Rough figures, taken from calculations and perturbed at random.

Using approximate r2SCAN+rVV10 with HSE06 band edges, we find that the ΔEv (CaMg2N2 relative to Nb2O5) for a calcium magnesium nitride (0001)/niobium pentoxide (001) junction is 2.59 eV.
If you need the ΔEv (ZnSnSb2 relative to YBO3) for a zinc tin antimonide (110)/yttrium borate (100) junction, approximate r2SCAN+rVV10 with HSE06 band edges gives about 4.3 eV.
If approximate r2SCAN+rVV10 with HSE06 band edges is used for a thorium(IV) nitride (0001)/silicon diselenide (100) junction, the resulting ΔEv (Th3N4 relative to SiSe2) is 1.57 eV.
Checked the approximate r2SCAN+rVV10 with HSE06 band edges ΔEv (CuNbO3 relative to ErAuSn) for a CuNbO3(110)/ErAuSn(100) junction (remark: 4f levels left out) and got about -1.52 eV.
[approximate r2SCAN+rVV10 with HSE06 band edges] The ΔEv (ZnS relative to GeSb2Te4) for a cubic zinc sulfide (110)/GST124(0001) junction is -1.8 eV.
In the approximate r2SCAN+rVV10 with HSE06 band edges description of a digallium pentatelluride (101)/gallium selenide (0001) (P63/mmc) junction, the ΔEv (Ga2Te5 relative to GaSe) is about 0.11 eV.
For a tin niobate (100)/disilicon dinitride oxide (100) junction, the ΔEv (SnNb2O6 relative to Si2N2O) at the approximate r2SCAN+rVV10 with HSE06 band edges level of theory is about 2.88 eV.
When a hexagonal boron nitride (0001)/GST(0001) junction is treated with approximate r2SCAN+rVV10 with HSE06 band edges, the ΔEv (BN relative to Ge2Sb2Te5) is -2.1 eV.
In this work, the ΔEv (PtAs2 relative to BaZrO3) for Pa-3 PtAs2(100) on Pm-3m BaZrO3(100) at the approximate r2SCAN+rVV10 with HSE06 band edges level is 2.81 eV.
The ΔEv (Cu3VSe4 relative to ZnAl2O4) that approximate r2SCAN+rVV10 with HSE06 band edges assigns to a copper vanadium selenide (110)/zinc aluminate (110) junction is about 3.01 eV.
Method: approximate r2SCAN+rVV10 with HSE06 band edges; property: ΔEv (InP relative to InN); structure: an indium phosphide (110)/indium nitride (11-20) junction; value: about 0.6 eV.
Using approximate r2SCAN+rVV10 with HSE06 band edges, we find that the ΔEv (Cs2ZrCl6 relative to Sr4P2O) for a cesium zirconium chloride (100)/Sr4P2O(001) junction is -3.3 eV.
Estimated ΔEv (SiC relative to Si3Ge) for F-43m SiC(110) on P-4m2 Si3Ge(112) [diamond structure (110)] (approximate r2SCAN+rVV10 with HSE06 band edges): about -1.55 eV.
[approximate r2SCAN+rVV10 with HSE06 band edges] The ΔEv (ZnAs2 relative to Sr3BiN) for a zinc diarsenide (100)/Sr3BiN(110) junction is -1.03 eV.
Applied to an indium(I) bromide (010)/yttrium oxyfluoride (0001) junction, approximate r2SCAN+rVV10 with HSE06 band edges gives the ΔEv (InBr relative to YOF) as 3.04 eV.
We report the approximate r2SCAN+rVV10 with HSE06 band edges ΔEv (Cu2CdGeTe4 relative to GeO2) for a Cu2CdGeTe4(001)/tetragonal germanium dioxide (100) junction as 3.6 eV.
For a zinc carbonate (10-14)/germanium selenide (100) junction, the approximate r2SCAN+rVV10 with HSE06 band edges ΔEv (ZnCO3 relative to GeSe) is about -3.29 eV.
The ΔEv (SrBi2Ta2O9 relative to Cu3NbS4) for a strontium bismuth tantalate (100)/copper niobium sulfide (100) junction, according to approximate r2SCAN+rVV10 with HSE06 band edges, is about -1.4 eV.
